Machine-learned estimates follow: all values approximate what the named method would give, and none is a calculation or measurement. Some random noise has been added.

We report the ML-estimated r2SCAN minimum segregation energy (interface minus semiconductor interior, at the most favourable site) for ZrSi2 (C49) on SiGe(110) with the Hf_i defect at the interface (remark: an idealized interface) as -3.0 eV.
The entry for a single Ta atom replacing Al and the V_La defect on neighbouring sites in LaAlO3 records the ML-estimated HSE06 pair binding energy (neutral charge states, negative if unbound) as about 5.1 eV.
For the binding energy (drop in energy from two distant neutral defects to one neutral pair) of zinc-blende InP with substitutional Nb on the In site sitting right next to a single Cu interstitial, ML-estimated HSE06 yields 0.5 eV.
Q: What is the ML-estimated HSE06 stepwise interstitial binding energy for the ZnV cluster in silicon after capturing one Ag atom in an interstitial position (remark: all defects neutral)? A: about 4.1 eV.
We report the ML-estimated r2SCAN interface segregation energy (lowest-energy interface site minus semiconductor bulk site) for Ga occupying one Si site placed at the Os (hcp)-on-Si(110) interface (remark: an idealized interface) as -1.0 eV.
The interfacial dopant segregation energy for an extra C atom between lattice sites placed at the LaGe (relaxed from COD 7222537)-on-Si(111) interface (remark: an idealized interface), according to ML-estimated r2SCAN, is about -2.6 eV.
ML-estimated HSE06 predicts the defect-pair binding energy for Cl at a site normally held by O and Ru at an interstitial site in adjacent positions in the ZnO lattice (remark: all defects neutral) to be -0.5 eV.
When a single Zn atom replacing Ge where NiSi meets Ge(111) (remark: an idealized interface) is treated with ML-estimated r2SCAN, the segregation energy (best interface site versus semiconductor bulk, negative values favour pile-up) is -1.0 eV.
The ML-estimated r2SCAN result for the relaxed work of separation (cost per unit area of detaching the film, with the impurity on the more favourable face) of zircon-type YVO4(100) covered first with B at a coverage of 0.75 ML and then with Bi(0001) (remark: not checked against measurements) is 0.0 J/m2.
Density functional theory with ML-estimated r2SCAN+rVV10 puts the relaxed separation work (lower of the values for leaving the impurity on the film or on the substrate) for the Pb(001)/Ti-ended 211 MAX-type Ti2AlC(0001) boundary decorated with 5.2 C atoms per square nanometre (remark: this method has passed no lab check, and failed one on pairs that react) at 2.1 J/m².
The ML-estimated HSE06 functional places the complex binding energy (sum of the two neutral formation energies minus that of the neutral pair) for substitutional Se on the O site adjacent to a single Zn vacancy in ZnO (P63mc) at 1.23 eV.
The entry for Au(001) in contact with NaCl(001) (rock salt structure) across an interface containing 1.2e15 O atoms per square centimetre (remark: this method failed a lab check: a work of adhesion's change between two substrates) records the ML-estimated r2SCAN+rVV10 relaxed separation energy per unit area as 0.3 J/m2.
The best-site segregation energy (interface minus semiconductor interior) for Sb on a host lattice site at the interface of SiGe(110) with an overlayer of YPb2 (remark: an idealized interface), according to ML-estimated r2SCAN, is -0.9 eV.
For TiN(001)/TaN(10-10) (tungsten carbide structure) with 1/2 ML of H between film and substrate (remark: this method has passed no lab check, and failed one on pairs that react), the relaxed separation work at the ML-estimated r2SCAN+rVV10 level of theory is 1.0 J/m².
In this work, the total binding energy (energy released on assembling the neutral cluster from isolated neutral defects) for the Bi2As2V complex in Ge at the ML-estimated HSE06 level is 6.1 eV.
The defect binding energy (pair and separate parts all uncharged, positive means bound) for a pair of adjacent defects in SiGe (F-43m) comprising the Sr-on-Ge substitution and Ag at a site normally held by Si, according to ML-estimated HSE06, is about 1.7 eV.
